# Properties predicted by machine learning for real and hypothetical materials (not calculations)

Calculations on orthorhombic AlInN₂(010) [wurtzite (10-10)] with a monoclinic NdCuS₂(001) overlayer with ML-r2SCAN+rVV10 with HSE06 band edges (remark: 4f levels left out) yield a valence-band edge of NdCuS₂ above that of AlInN₂ of 1.0 eV.
With ML-DD-RSH-CAM, we obtain for a Sn_Ga center in gallium nitride (F-43m, #216) (remark: further charges may be stable) a (+1/0) thermodynamic transition level above the valence band edge of 3.4 eV.
With ML-r2SCAN meta-GGA, we obtain for Co–Y–B glass (68 at.% Co, 24 at.% Y and 8 at.% B) (remark: a learned potential made the glass) a density of 6.9 g/cc.
Calculations on Pu₄Ir₂RuO₁₃ (R-3m, #166) with ML-r2SCAN+U yield a predicted band-gap energy of 0.0 eV.
With ML-r2SCAN meta-GGA, we obtain for TlCu₃Ag₉BiSe₈ (P1, #1) a CBM effective mass of 0.4 m_0.
Calculations on amorphous ScWSiOx (Sc:W:Si = 61:31:8) with ML-r2SCAN meta-GGA (remark: a learned potential made the glass) yield a static k value of 15.
With ML-r2SCAN meta-GGA, we obtain for CaLa₂BeCu₂Ni₂ (Cc, #9) a heat of formation of -0.2 eV atom⁻¹.
Calculations on amorphous Ta–As–Se (41 at.% Ta, 27 at.% As and 32 at.% Se) with ML-r2SCAN meta-GGA (remark: a learned potential made the glass) yield a static k value of 18.
With ML-r2SCAN with HSE06 band edges, we obtain for ZrGe₂ in contact with AlGaAs₂(110) (remark: this method failed a lab check) a Schottky barrier to the conduction band of 0.9 eV.
Calculations on rhodium monotelluride (P-6m2, #187) with ML-HSE06 hybrid DFT yield a predicted band-gap energy of 0.0 eV.
With ML-HSE06 + SOC, we obtain for the interface of Al₀.₆₂₅Ga₀.₃₇₅As₀.₈₁₂₅Sb₀.₁₈₇₅ with GaAsP (P content 93.75%) grown on GaAs(001) (remark: this method failed a lab check) a conduction-band edge of GaAs₀.₀₆₂₅P₀.₉₃₇₅ above that of Al₀.₆₂₅Ga₀.₃₇₅As₀.₈₁₂₅Sb₀.₁₈₇₅ of -0.2 eV.
With ML-HSE06+D3, we obtain for TbMgPO (R-3m, #166) (remark: 4f levels left out) a predicted band-gap energy of 2.2 eV.
With ML-r2SCAN with HSE06's shift, we obtain for amorphous La78Y22 oxide (remark: a learned potential made the glass; this method failed a lab check) a predicted optical band gap (Tauc) of 4.9 eV.
Calculations on C₂₀H₄₀N₄P₂ (P-1, #2) with ML-r2SCAN+rVV10 yield a CBM effective mass of 4 m_0.
With ML-r2SCAN meta-GGA, we obtain for La₆Mg₂₃Ir (Fm-3m, #225) a predicted band-gap energy of 0.0 eV.
Calculations on Ag vacancy in Ag2CdGeTe2Se2 (C2) with ML-r2SCAN+rVV10 with HSE06 band edges (remark: further charges may be stable) yield a (0/-1) thermodynamic transition level above the valence band edge of 0.0 eV.
Calculations on a (001)-oriented surface of Mo₃ZrO (P4/mmm, #123) with ML-r2SCAN+rVV10 yield a surface energy of 1.6 J/m2.
Calculations on amorphous Hf73Pb20Ba7 oxide with ML-r2SCAN+rVV10 (remark: a learned potential made the glass) yield a tensile modulus of 96 GPa.
With ML-r2SCAN meta-GGA, we obtain for a (001)-oriented surface of BeSiOsPt₂Rh (Amm2, #38) a surface energy of 2.0 J/m2.
With ML-r2SCAN+U, we obtain for Tl₂SnO₃ (C2/c, #15) a B_0 of 38 GPa.
Calculations on Ca₃AlO₄F (I4/mcm, #140) with ML-r2SCAN meta-GGA (remark: without LO-TO splitting) yield a highest optical phonon frequency at Γ of 809 cm^-1.
Calculations on a rutile RuO₂(110)/cubic CaS(100) stack with ML-r2SCAN+rVV10 with HSE06 band edges (remark: this method failed a lab check) yield a Schottky barrier to the conduction band of 2.5 eV.
Calculations on amorphous AlSiMgOx (Al:Si:Mg = 39:32:29) with ML-HSE06 hybrid DFT (remark: a learned potential made the glass) yield a predicted band gap including tail states of 5.3 eV.
With ML-r2SCAN+rVV10, we obtain for LaGeBr (P-3m1, #164) a B_0 of 30 GPa.